# ML estimates for materials that may not exist

ML-r2SCAN meta-GGA run on TlCrTaO6 [C2] finished: distance to the next valence band of its spin = 0.13 eV
ML-r2SCAN+U run on CeSm3Sc4O12 [No. 12] finished: distance to the next valence band of its spin = 1.91 eV
ML-r2SCAN+rVV10 run on Cs2NpSe2Cl2 [No. 139] finished: distance to the next valence band of its spin = 0.12 eV
ML-r2SCAN+U run on Mn2S3O10 [No. 6] finished: distance to the next valence band of its spin = 0.02 eV
ML-r2SCAN meta-GGA run on Rb3CuO2 [No. 62] finished: distance to the next valence band of its spin = 0.00 eV
ML-r2SCAN+U run on Ni2LuCrO6 [P21/c] finished: distance to the next valence band of its spin = 0.00 eV
ML-r2SCAN+U+rVV10 run on K3La4Y6V5In2Br30 [No. 2] finished: distance to the next valence band of its spin = 0.01 eV
ML-r2SCAN meta-GGA run on CdNpO4 [No. 65] finished: distance to the next valence band of its spin = 0.43 eV
ML-r2SCAN meta-GGA run on Na6CuPb2O8 [No. 2] finished: distance to the next valence band of its spin = 0.33 eV
ML-r2SCAN+U run on Co2AlO4 [No. 15] finished: distance to the next valence band of its spin = 0.02 eV
ML-r2SCAN+rVV10 run on PuCaCl3 [No. 12] finished: distance to the next valence band of its spin = 0.03 eV
ML-r2SCAN+U run on Rb2AgUCl8 [R3] finished: distance to the next valence band of its spin = 0.13 eV
ML-r2SCAN meta-GGA run on lithium cuprate [No. 12] finished: distance to the next valence band of its spin = 0.22 eV
ML-r2SCAN+rVV10 run on C10H10Br4MnN2 [No. 15] finished: distance to the next valence band of its spin = 0.00 eV
ML-r2SCAN+U run on RaCoF6 [No. 12] finished: distance to the next valence band of its spin = 0.07 eV
ML-r2SCAN meta-GGA run on BaHg2CuCl8 [No. 2] finished: distance to the next valence band of its spin = 0.13 eV
ML-r2SCAN+U run on SrCoIrO5 [No. 2] finished: distance to the next valence band of its spin = 0.04 eV
ML-r2SCAN+U run on CaBiReN5 [No. 14] finished: distance to the next valence band of its spin = 0.00 eV
ML-r2SCAN meta-GGA run on TlSbVSe3 [No. 164] finished: distance to the next valence band of its spin = 0.09 eV
ML-r2SCAN+U run on Sr2CrO4 [Immm] finished: distance to the next valence band of its spin = 0.08 eV
ML-r2SCAN+U+rVV10 run on NiAs2F12 [No. 2] finished: distance to the next valence band of its spin = 0.00 eV
ML-r2SCAN meta-GGA run on NaNpO2(CO3) [No. 194] finished: distance to the next valence band of its spin = 0.00 eV
ML-r2SCAN+U+rVV10 run on Cs3MnF5 [I4/mcm] finished: distance to the next valence band of its spin = 0.00 eV
ML-r2SCAN+U run on Sr2MoNbO6 [P21/c] finished: distance to the next valence band of its spin = 0.04 eV